Machine-learning estimates, not calculations

{"formula": "P6222 NbSi2(0001) on Pm-3m ScPd3(100)", "xc": "ML-estimated r2SCAN+rVV10", "W_sep [J m-2]": 3.8}
{"formula": "P4/nmm LaSF(101) on Pnnm FeP2(101)", "xc": "ML-estimated r2SCAN+rVV10", "W_sep [J m-2]": 1.1}
{"formula": "PtS2 (0001)/SiC (110) [F-43m] junction", "xc": "ML-estimated r2SCAN+rVV10", "W_sep [J m-2]": 0.6}
{"formula": "Ti2GaN (0001)/PrCd (111) junction", "xc": "ML-estimated r2SCAN+rVV10", "W_sep [J m-2]": 2.7}
{"formula": "Rh (111) on Ta2C (01−11)", "xc": "ML-estimated r2SCAN+rVV10", "remark": "this method has passed no lab check, and failed one on pairs that react", "W_sep [J m-2]": 5}
{"formula": "Al (001) on W2C (111)", "xc": "ML-estimated r2SCAN+rVV10", "remark": "this method has passed no lab check, and failed one on pairs that react", "W_sep [J m-2]": 3.2}
{"formula": "MoN (11-20)/BaMgF4 (010) junction", "xc": "ML-estimated r2SCAN+rVV10", "remark": "this method failed a lab check: work of separation", "W_sep [J m-2]": 0.8}
{"formula": "tetragonal YSi2 (101)/VB (010) junction", "xc": "ML-estimated r2SCAN+rVV10", "W_sep [J m-2]": 4}
{"formula": "Hf (10-10)/Pt (100) junction", "xc": "ML-estimated r2SCAN+rVV10", "W_sep [J m-2]": 6.7}
{"formula": "Y3Ge5 (001)/Cu3Sn (001) junction", "xc": "ML-estimated r2SCAN+rVV10", "W_sep [J m-2]": 1.7}
{"formula": "Ce (111) on VB (111)", "xc": "ML-estimated r2SCAN+rVV10", "remark": "this method has passed no lab check, and failed one on pairs that react", "W_sep [J m-2]": 3.3}
{"formula": "Bi (01-12)/Mo3Al2C (110) junction", "xc": "ML-estimated r2SCAN+rVV10", "W_sep [J m-2]": 2}
{"formula": "Hf2Te (001)/TbZn (110) junction", "xc": "ML-estimated r2SCAN+rVV10", "W_sep [J m-2]": 1.7}
{"formula": "VB (010)/LaRh (111) junction", "xc": "ML-estimated r2SCAN+rVV10", "W_sep [J m-2]": 3.7}
{"formula": "SrBiO3 (10-1)/SiB3 (010) junction", "xc": "ML-estimated r2SCAN+rVV10", "W_sep [J m-2]": 3.1}
{"formula": "NiSi2 (110)/SnO2 (100) junction", "xc": "ML-estimated r2SCAN+rVV10", "remark": "this method failed a lab check: work of separation", "W_sep [J m-2]": 1.7}
{"formula": "Na2HgO2 (001)/AgCoO2 (0001) junction", "xc": "ML-estimated r2SCAN+rVV10", "W_sep [J m-2]": 1}
{"formula": "Ba2ZnSb2 (010)/Ba2ZrS4 (001) junction", "xc": "ML-estimated r2SCAN+rVV10", "W_sep [J m-2]": 0.9}
{"formula": "Pm-3m ScRh3(110) on Fm-3m LaMg3(110)", "xc": "ML-estimated r2SCAN+rVV10", "W_sep [J m-2]": 3.7}
{"formula": "YF3 (010)/KNO3 (11-20) junction", "xc": "ML-estimated r2SCAN+rVV10", "W_sep [J m-2]": 0.4}
{"formula": "Fm-3m Pd(110) on P63/mmc Nb2AlC(10-10)", "xc": "ML-estimated r2SCAN+rVV10", "W_sep [J m-2]": 3.7}
{"formula": "CoGe (100)/SiS2 (110) junction", "xc": "ML-estimated r2SCAN+rVV10", "remark": "this method failed a lab check: work of separation", "W_sep [J m-2]": 0.5}
{"formula": "ZrW2 (110)/LuIr2 (110) junction", "xc": "ML-estimated r2SCAN+rVV10", "W_sep [J m-2]": 6.2}
{"formula": "PrMg2 (110)/Cr3C2 (101) junction", "xc": "ML-estimated r2SCAN+rVV10", "W_sep [J m-2]": 3.3}